Estimated by a model fitted to DFT

Task: estimate the surrogate r2SCAN meta-GGA result for interstitial Al diffusion in tetragonal TiO2 (space group #141) (anatase, 1+ charge state).
Answer: migration barrier 1.33 eV